Calculated results with some random noise added

crystal; space group; system; functional; remark; result
Hf0.5Zr0.5O2 in hafnia's polar orthorhombic form, with Hf and Zr in alternate (001) planes; -; Sc substituting for Hf in the first coordination shell of the Ta_Hf substitutional defect; approximate HSE06; "some electrons of Sc_Hf–Ta_Hf(-5) may be the host's own; some electrons of Ta_Hf(-4) may be the host's own"; reaction energy gain for Sc_Hf(-1) + Ta_Hf(-4) → Sc_Hf–Ta_Hf(-5) -0.64 eV
monoclinic HfO2; -; N_O substitution paired with Nb in place of one Hf atom; approximate HSE06; -; binding energy of the +5 complex -0.75 eV
wurtzite ZnO; P63mc; Na on Zn's site next to a vacancy of Zn; approximate HSE06; "the host may rearrange around Na_Zn–v_Zn(0); a level of Na_Zn may be missing"; defect-pair binding energy for Na_Zn(-1) + v_Zn(+1) → Na_Zn–v_Zn(0) 1.87 eV
Si-I; -; S in place of one Si atom next to substitutional Sb on the Si sublattice; approximate HSE06; -; binding energy (positive if they attract) (Fermi level at the conduction band's bottom) 0.96 eV
diamond; -; Sn_C-C_i complex; approximate HSE06; Sn_C–C_i(+1) may not be converged; binding energy (positive if they attract) (Sn_C(0) + C_i(+1) → Sn_C–C_i(+1)) 2.29 eV